Machine-learning estimates, not calculations

surrogate r2SCAN+rVV10 gives trigonal BaSb$_2$O$_6$(10$\bar{1}$1)/rhombohedral CdCN$_2$(01$\bar{1}$2) an interface separation energy of 0.91 J/m2.
surrogate r2SCAN+rVV10 gives Im-3m Nb(110) on Fd-3m LaRh2(100) an interface separation energy of 3.86 J/m2.
surrogate r2SCAN+rVV10 gives Fm-3m ZrN(100) on Pnna GeAsSe(001) (remark: this method failed a lab check: work of separation) an interface separation energy of 0.95 J/m2.
surrogate r2SCAN+rVV10 predicts that cubic LaMg$_2$(100)/hexagonal close-packed Lu(10$\bar{1}$1) has an interface separation energy of 2.02 J/m2.
surrogate r2SCAN+rVV10 gives orthorhombic PtSi(100)/orthorhombic Pt$_2$Ge$_3$(100) an interface separation energy of 2.86 J/m2.
surrogate r2SCAN+rVV10 predicts that L12 Ni$_3$Si(110)/cubic LiCl(100) (remark: this method failed a lab check: work of separation) has an interface separation energy of 0.83 J/m2.
surrogate r2SCAN+rVV10 gives the N-terminated Ti$_3$AlN(001)–Au(001) interface (remark: this method has passed no lab check, and failed one on pairs that react) a work of interfacial separation per unit area of 2.7 J/m2.
surrogate r2SCAN+rVV10 gives pyrochlore Bi$_2$Ir$_2$O$_7$(100)/cubic Ta$_3$Al$_2$C(100) an interface separation energy of 4.97 J/m2.